Approximate values from a learned model for possibly hypothetical materials.

| Crystal | Space group | Functional | Resistivity times mean free path along worst axis [×10⁻¹⁶ Ω m²] |
|---|---|---|---|
| V3Cr2Fe4Ge3 | P4mm | ML-r²SCAN | 67 |
| Pd2Co3Fe2 | #12 | ML-r²SCAN | 12.9 |
| Ga3AuCe2 | #69 | ML-r²SCAN | 34.8 |
| PdInSb3 | C2/m | ML-r2SCAN+rVV10 | 36.0 |
| Ca3Ce2UN6 | C2/m | ML-r²SCAN | 176 |
| Mo2Se | #129 | ML-r2SCAN+rVV10 | 83 |
| Sn6AlSc16 | #51 | ML-r²SCAN | 44.9 |
| Ir4Ca2AsP3 | #115 | ML-r²SCAN | 61 |
| Sr3CoIn3Se2 | P-62m | ML-r²SCAN | 119 |
| Zr4Co5Si8Ru5 | #47 | ML-r²SCAN | 48.2 |
| LaNiPdSbP | P4/nmm | ML-r²SCAN | 46.7 |
| Sc6CN | #163 | ML-r²SCAN | 54 |